formula  method  remark  result
amorphous Ti59Mg29Y12 oxynitride with 20% N  ML-r2SCAN with HSE06's shift  a learned potential made the glass; this method failed a lab check  estimated Tauc bandgap Eg 3.59 eV
a-HfSiO4 with a Si3Y overlayer, with 2 interfacial O atoms per nm²  ML-DFT-r2SCAN  a learned potential made the glass  unrelaxed work of adhesion 1.71 J/m^2